{"formula": "Co4MoAl3", "sg": "P4/mmm, no. 123", "xc": "ML-r²SCAN", "product of resistivity and mean free path [×10⁻¹⁶ Ω m²]": 17.8}
{"formula": "Tl2In3Ga3Te14", "sg": "I-4, no. 82", "case": "(102) surface", "xc": "ML-r²SCAN", "predicted electronic band gap of the surface [eV]": 0.79}